# Output of a DFT surrogate (not first-principles results)

Sn2BeMgCa6Te10 (P4_2nm) was studied in ML-DFT-r2SCAN (remark: without LO-TO splitting), where its maximum zone-center phonon frequency (no LO-TO splitting) equals 343 cm-1.
Hg2Al3MgCs6Se12 (I-4) was studied in ML-r²SCAN+rVV10 (remark: without LO-TO splitting), where its maximum zone-center phonon frequency (no LO-TO splitting) equals 403 cm-1.
Within ML-r²SCAN+U, Li4As3Fe3Sb2S16 (P1) (remark: without LO-TO splitting) is found to have a maximum zone-center phonon frequency (no LO-TO splitting) of 433 cm-1.
Within ML-DFT-r2SCAN, AgGaCl4 (P-42c) (remark: without LO-TO splitting) is found to have a maximum zone-center phonon frequency (no LO-TO splitting) of 374 cm-1.
Within ML-DFT-r2SCAN, Hf2Zr2Mn4B2O19 (P-3m1) (remark: without LO-TO splitting) is found to have a maximum zone-center phonon frequency (no LO-TO splitting) of 1081 cm-1.
Within ML-DFT-r2SCAN, Si2CN4 (Cc) (remark: without LO-TO splitting) is found to have a maximum zone-center phonon frequency (no LO-TO splitting) of 2360 cm-1.
Within ML-DFT-r2SCAN, ZnGa2SiAs4 (I-4) (remark: without LO-TO splitting) is found to have a maximum zone-center phonon frequency (no LO-TO splitting) of 383 cm-1.
Within ML-DFT-r2SCAN, AlFeOs2 (P-3m1) (remark: without LO-TO splitting) is found to have a maximum zone-center phonon frequency (no LO-TO splitting) of 337 cm-1.
VScRa2O6 (Fm-3m) was studied in ML-DFT-r2SCAN (remark: without LO-TO splitting), where its maximum zone-center phonon frequency (no LO-TO splitting) equals 695 cm-1.
Within ML-r²SCANh, Cr4GaCuSe8 (I-42m) (remark: without LO-TO splitting) is found to have a maximum zone-center phonon frequency (no LO-TO splitting) of 298 cm-1.
Within ML-DFT-r2SCAN, TaAu2CuSe4 (P-42m) (remark: without LO-TO splitting) is found to have a maximum zone-center phonon frequency (no LO-TO splitting) of 257 cm-1.
VCr2 (Cmcm) was studied in ML-DFT-r2SCAN (remark: without LO-TO splitting), where its maximum zone-center phonon frequency (no LO-TO splitting) equals 308 cm-1.
Bi2Cu2MnY2O10 (P1) was studied in ML-r²SCAN+U (remark: without LO-TO splitting), where its maximum zone-center phonon frequency (no LO-TO splitting) equals 649 cm-1.
Hg2Cd7Al2Se12 (P2_1/m) was studied in ML-r²SCAN+rVV10 (remark: without LO-TO splitting), where its maximum zone-center phonon frequency (no LO-TO splitting) equals 395 cm-1.
Within ML-r²SCAN+rVV10, CuC2Te2O6F6 (P-1) (remark: without LO-TO splitting) is found to have a maximum zone-center phonon frequency (no LO-TO splitting) of 1313 cm-1.
ordered GaSb0.125As0.875 (F-43m) was studied in ML-r²SCANh (remark: without LO-TO splitting), where its maximum zone-center phonon frequency (no LO-TO splitting) equals 265 cm-1.